Machine-learning estimates, not calculations

formula, space group, case, functional, result
monoclinic hafnium(IV) oxide, P21/c, O vacancy paired with interstitial Be, estimated HSE06, binding energy for neutral defects (energy released on pairing) 1.1 eV
wurtzite AlN, P63mc, Mn on Al's site next to interstitial Li, ML-HSE06, binding energy for neutral defects (energy released on pairing) 4.21 eV
α-aluminum(III) oxide, R-3c, Te incorporated on the O sublattice paired with interstitial H, ML-HSE06, binding energy for Te_{O}^2+ + H_{i}^+ ⇌ (Te_{O}–H_{i})^3+ (energy released on pairing) -0.14 eV
anatase titanium(IV) oxide, -, Al incorporated on the Ti sublattice paired with As incorporated on the Ti sublattice, ML-predicted HSE06, binding energy for Al_{Ti}^- + As_{Ti}^+ ⇌ (Al_{Ti}–As_{Ti})^0 (energy released on pairing) 0.25 eV
2H-tungsten(IV) sulfide, P63/mmc, Ni incorporated on the W sublattice paired with interstitial Cu, ML-HSE06, binding energy for Ni_{W}^3- + Cu_{i}^0 ⇌ (Ni_{W}–Cu_{i})^3- (energy released on pairing) 1.34 eV
4H-carborundum, P63mc, Si vacancy paired with interstitial Cu, surrogate HSE06, binding energy for neutral defects (energy released on pairing) 4.42 eV
tetragonal germanium(IV) oxide, -, Al incorporated on the Ge sublattice paired with interstitial Mn, ML-estimated HSE06, binding energy for EF at the VBM (energy released on pairing) 1.8 eV
zinc-blende gallium monoarsenide, F-43m, Ti incorporated on the Ga sublattice paired with W incorporated on the Ga sublattice, surrogate HSE06, binding energy for neutral defects (energy released on pairing) 0.28 eV
diamond cubic Si, Fd-3m, interstitial Cr next to interstitial H, ML-HSE06, binding energy for Cr_{i}^+ + H_{i}^0 ⇌ (Cr_{i}–H_{i})^+ (energy released on pairing) 1.21 eV
beta-gallium sesquioxide, C2/m, Cl incorporated on the O sublattice paired with Li incorporated on the Ga sublattice, ML-estimated HSE06, binding energy for Cl_{O}^+ + Li_{Ga}^- ⇌ (Cl_{O}–Li_{Ga})^0 (energy released on pairing) 1.39 eV
beta-trisilicon tetranitride, P63/m, Al incorporated on the Si sublattice paired with Te incorporated on the N sublattice, estimated HSE06, binding energy for neutral defects (energy released on pairing) 5.15 eV
disilicon dinitride oxide, Cmc21, C incorporated on the N sublattice paired with Zn incorporated on the Si sublattice, ML-HSE06, binding energy for neutral defects (energy released on pairing) 1.1 eV
monoclinic ZrO2, P21/c, N on O's site next to Zn on Zr's site, estimated HSE06, binding energy for N_{O}^2+ + Zn_{Zr}^2- ⇌ (N_{O}–Zn_{Zr})^0 (energy released on pairing) 1.81 eV
hexagonal gallium mononitride, -, F incorporated on the N sublattice paired with Ti incorporated on the Ga sublattice, estimated HSE06, binding energy for EF at midgap (energy released on pairing) -0.96 eV
hexagonal La2O3, P-3m1, F on O's site next to Te on O's site, surrogate HSE06, binding energy for F_{O}^+ + Te_{O}^4+ ⇌ (F_{O}–Te_{O})^5+ (energy released on pairing) -0.19 eV
wurtzite zinc monoxide, -, Mg incorporated on the Zn sublattice paired with Mo incorporated on the Zn sublattice, surrogate HSE06, binding energy for EF at midgap (energy released on pairing) -0.01 eV